Ca4ZnPt6O14 (space group P21) was studied in ML-r²SCAN, averaged at 300 K, over all directions, where its average effective mass of holes equals 4.0 m₀.
Within ML-r²SCAN+rVV10, CoS2Cl6 (space group P-1) is found to have a valence-band hole effective mass of 5.8 m₀.
Na2BO2(OH) (space group C2) was studied in ML-r²SCAN+U, where its valence-band hole effective mass equals 8.0 m₀.
Within ML-r²SCAN+rVV10, Na3YLu2Te7Se2 (space group C2/m) is found to have a valence-band hole effective mass of 0.55 m₀.
Within ML-r²SCAN+rVV10, BaTeSe2 (space group Pm) is found to have a valence-band hole effective mass of 0.55 m₀.
Within ML-r2SCAN meta-GGA, Lu3Sb5O12 (space group I-43m) is found to have a valence-band hole effective mass of 6.7 m₀.
K2VAsN4 (space group I-4) was studied in ML-r2SCAN meta-GGA, where its valence-band hole effective mass equals 1.66 m₀.
Within ML-r2SCAN meta-GGA, Rb2TeF6 (space group I4/m) is found to have a valence-band hole effective mass of 7.7 m₀.
Within ML-r²SCAN+rVV10, Re6GeS3Cl38 (space group Pnma) is found to have a valence-band hole effective mass of 19.3 m₀.
Within ML-r²SCAN+U, NaMg3(HPO4)2(PO4) (space group C2/c) is found to have a valence-band hole effective mass of 8.9 m₀.
Within ML-r²SCAN+rVV10, C17H13N3O6 (space group I4/m) is found to have a valence-band hole effective mass of 8.6 m₀.
Within ML-r²SCAN+rVV10, BaSrY4ThTe10 (space group C2/m) is found to have a valence-band hole effective mass of 0.72 m₀.